Estimates, from a fitted model

Columns: ML-estimated hardness [GPa]; ML-estimated formation enthalpy [eV/atom]; ML-estimated atomic volume [Å³]; ML-estimated total thermal conductivity [W/(m K)]
Fe0.66Co0.34Ge2 = 5.8 -0.10 14.5 5.2
SnAl2BaS6 (R3, no. 146) = 3.5 -1.4 24 0.86
B3Ga5O12 (Ia-3d, no. 230) = 14 -2.4 9.4 7.1
Nd3Sb5Se12 = 1.3 -0.9 27 0.68
HfNbBVZr = 9 -0.38 16.5 21.2
Ni3GeC = 6.4 -0.10 10.7 13.8
Ta0.8Zr0.2N0.927 = 22 -1.4 11.0 25.8
Ga5Lu3O12 = 15 -2.9 11.4 7.4
Co2Nd5B6 = 8.0 -0.47 16.2 4.30
HgSnAgCuS4 = 1.7 -0.35 23 1.07
Ta2GeS7 = 3.2 -0.8 23 2.24
Gd0.92Ce0.08Cr3 = 5.4 0.05 16.6 5.3
Pd0.8Ta0.2 = 4.2 -0.37 14.9 32.4
Cu5SiB2 (I4/mcm, no. 140) = 10 -0.04 10.6 37.0
NaAsH2O4 = 1.6 -1.5 11.7 1.90
LaCrB4 = 21 -0.60 10.9 10.2